Surrogate-model predictions

At the ML-predicted HSE06 level, a Cu–S defect pair (CuHf–SO) in m-hafnium oxide shows a pair binding energy (energy cost of separating the pair) for (Cu_Hf–S_O)⁻³ from Cu_Hf⁻³ + S_O⁰ of 1.48 eV.
According to estimated HSE06, a K–Lu defect pair (KAl–LuAl) in wurtzite aluminum nitride has a pair binding energy (energy cost of separating the pair) for Fermi energy at mid-gap of 0.09 eV.
According to ML-estimated HSE06, a Sn–Zr defect pair (SnGa–ZrGa) in zinc-blende gallium arsenide has a pair binding energy (energy cost of separating the pair) for (Sn_Ga–Zr_Ga)⁰ from Sn_Ga⁺¹ + Zr_Ga⁺¹ + 2 e⁻ of -0.26 eV.
At the estimated HSE06 level, a B–Sn defect pair (BSi–SnSi) in beta-silicon nitride shows a pair binding energy (energy cost of separating the pair) for Fermi energy at mid-gap of 0.23 eV.
At the ML-predicted HSE06 level, an Al–Hf defect pair (AlTi–HfTi) in rutile (titanium dioxide) shows a pair binding energy (energy cost of separating the pair) for neutral defects of 0 eV.
According to estimated HSE06, a P–Zn defect pair (PSi–ZnSi) in 4H-silicon carbide has a pair binding energy (energy cost of separating the pair) for (P_Si–Zn_Si)⁺¹ from P_Si⁺¹ + Zn_Si⁰ of 0.2 eV.
According to surrogate HSE06, a C atom occupying a B lattice site adjacent to a Zn atom occupying a B lattice site in BN (boron nitride) (F-43m, No. 216) has a pair binding energy (energy cost of separating the pair) for neutral defects of 5.47 eV.
According to ML-predicted HSE06, a Sb–Cl defect pair (Sb_Ge–Cl_i) in argutite (germanium dioxide) has a pair binding energy (energy cost of separating the pair) for neutral defects of 1.99 eV.
At the ML-predicted HSE06 level, an O–Mn defect pair (O_S–Mn_i) in 2H-molybdenum disulfide (P63/mmc) shows a pair binding energy (energy cost of separating the pair) for Fermi energy at the valence band edge of 0.1 eV.
According to ML-predicted HSE06, an Y–F defect pair (Y_Ga–F_i) in wurtzite gallium nitride (P63mc) has a pair binding energy (energy cost of separating the pair) for (Y_Ga–F_i)⁺¹ from Y_Ga⁰ + F_i⁺¹ of 0.55 eV.
At the ML-HSE06 level, a vacancy–O defect pair (V_In–O_i) in zinc-blende indium phosphide (F-43m) shows a pair binding energy (energy cost of separating the pair) for neutral defects of 1 eV.
At the ML-HSE06 level, an As–Ti defect pair (AsAl–TiAl) in alpha-alumina (R-3c) shows a pair binding energy (energy cost of separating the pair) for (As_Al–Ti_Al)⁻² from As_Al⁻² + Ti_Al⁰ of 0.6 eV.
According to ML-HSE06, a substitutional Re impurity at the La site next to a vanadium interstitial in rhombohedral lanthanum aluminate has a pair binding energy (energy cost of separating the pair) for (Re_La–vanadium_i)⁻¹ from Re_La⁻¹ + vanadium_i⁰ of 2.35 eV.
At the ML-HSE06 level, Cl on N's site next to Hf on Si's site in Si2N2O (Cmc21) shows a pair binding energy (energy cost of separating the pair) for neutral defects of 0.92 eV.
According to ML-estimated HSE06, a Be–Hf defect pair (BeSi–HfSi) in low quartz (silica) has a pair binding energy (energy cost of separating the pair) for (Be_Si–Hf_Si)⁺¹ from Be_Si⁺¹ + Hf_Si⁰ of 0.91 eV.
According to ML-HSE06, Al on Si's site next to Au on Si's site in diamond cubic Si (Fd-3m) has a pair binding energy (energy cost of separating the pair) for (Al_Si–Au_Si)⁻¹ from Al_Si⁻¹ + Au_Si⁰ of 0.71 eV.
At the estimated HSE06 level, a Ba–Re defect pair (BaW–ReW) in 2H-tungsten diselenide shows a pair binding energy (energy cost of separating the pair) for (Ba_W–Re_W)⁻¹ from Ba_W⁻² + Re_W⁺¹ of 0.96 eV.
According to ML-HSE06, Si on Zn's site next to interstitial K in wurtzite ZnO (P63mc) has a pair binding energy (energy cost of separating the pair) for (Si_Zn–K_i)⁺³ from Si_Zn⁺² + K_i⁺¹ of -1.01 eV.
According to surrogate HSE06, a Mn–Mn defect pair (Mn_Zr–Mn_i) in HfZrO4 (HZO) (Pc) (alloy in an ordered configuration) has a pair binding energy (energy cost of separating the pair) for (Mn_Zr–Mn_i)⁺⁴ from Mn_Zr⁰ + Mn_i⁺⁴ of 0.93 eV.
At the ML-HSE06 level, a Ni–S defect pair (NiSc–SO) in C-type scandium oxide shows a pair binding energy (energy cost of separating the pair) for (Ni_Sc–S_O)⁺⁴ from Ni_Sc⁰ + S_O⁺⁴ of 1.77 eV.
At the ML-HSE06 level, an Au–Si defect pair (AuGe–SiGe) in diamond-cubic germanium (Fd-3m) shows a pair binding energy (energy cost of separating the pair) for neutral defects of -0.03 eV.
According to ML-predicted HSE06, a Cu–Co defect pair (Cu_Ge–Co_i) in zinc-blende SiGe (alloy in an ordered configuration) has a pair binding energy (energy cost of separating the pair) for (Cu_Ge–Co_i)⁻² from Cu_Ge⁻³ + Co_i⁺¹ of 1.36 eV.
At the ML-HSE06 level, a Zr–Fe defect pair (Zr_Ga–Fe_i) in gallium antimonide-I shows a pair binding energy (energy cost of separating the pair) for (Zr_Ga–Fe_i)⁺¹ from Zr_Ga⁺¹ + Fe_i⁰ of 0.16 eV.
According to ML-estimated HSE06, a N–Zn defect pair (NO–ZnLa) in A-type lanthanum oxide has a pair binding energy (energy cost of separating the pair) for (N_O–Zn_La)⁺¹ from N_O⁺² + Zn_La⁻¹ of 1.33 eV.
According to ML-predicted HSE06, a Re–Ti defect pair (ReIn–TiIn) in cubic indium oxide has a pair binding energy (energy cost of separating the pair) for (Re_In–Ti_In)⁺⁴ from Re_In⁺³ + Ti_In⁺¹ of -0.76 eV.
According to ML-predicted HSE06, a Cu–N defect pair (Cu_i–N_i) in fluorite calcium fluoride has a pair binding energy (energy cost of separating the pair) for (Cu_i–N_i)⁻² from Cu_i⁻¹ + N_i⁻¹ of -0.04 eV.
At the ML-HSE06 level, Ti on Zn's site next to interstitial Cu in ZnTe (F-43m) shows a pair binding energy (energy cost of separating the pair) for neutral defects of 0.56 eV.
According to ML-HSE06, a F–In defect pair (FO–InMg) in rock-salt magnesium oxide has a pair binding energy (energy cost of separating the pair) for (F_O–In_Mg)⁰ from F_O⁺¹ + In_Mg⁰ + e⁻ of 1.06 eV.
At the ML-estimated HSE06 level, a Ti–Li defect pair (Ti_Ga–Li_i) in CuAu-I ordered GaInAs2 (P-4m2) (alloy in an ordered configuration) shows a pair binding energy (energy cost of separating the pair) for (Ti_Ga–Li_i)⁺² from Ti_Ga⁺¹ + Li_i⁺¹ of -0.3 eV.
According to ML-estimated HSE06, an Al–Sr defect pair (AlCu–SrCu) in cuprite cuprous oxide has a pair binding energy (energy cost of separating the pair) for neutral defects of 0.34 eV.
According to ML-HSE06, a K–Zn defect pair (KGa–ZnGa) in monoclinic gallium oxide has a pair binding energy (energy cost of separating the pair) for (K_Ga–Zn_Ga)⁻¹ from K_Ga⁰ + Zn_Ga⁻¹ of 0.51 eV.
At the surrogate HSE06 level, a S–Na defect pair (S_P–Na_i) in zinc-blende gallium phosphide shows a pair binding energy (energy cost of separating the pair) for (S_P–Na_i)⁰ from S_P⁺¹ + Na_i⁺¹ + 2 e⁻ of -0.04 eV.